Neural-network predictions for known or invented materials (not simulated directly).

With ML-r²SCAN on a learned potential's paths, we obtain for O migration by the vacancy mechanism in CaAl2O4 (Cmcm) (charge: -2, path: the easiest) a migration barrier of 0.94 eV.
Calculations on Zn$_{i}$ migration in ZnSr$_{2}$S$_{3}$ (Pnma) (ion charge: 2, path: the easiest) with ML-r²SCAN on a learned potential's paths yield a migration barrier of 0.59 eV.
With ML-HSE06 on a learned potential's paths, we obtain for Se$_{i}$ migration in Hg$_{8}$Te$_{7}$Se (P4$_{2}$/nnm) (path: the easiest) a migration barrier of 0.42 eV.
With ML-HSE06 on a learned potential's paths, we obtain for oxygen vacancy hopping in ZrMgO$_{3}$ (Pnma) (ion charge: -2, path: the easiest) a migration barrier of 0.59 eV.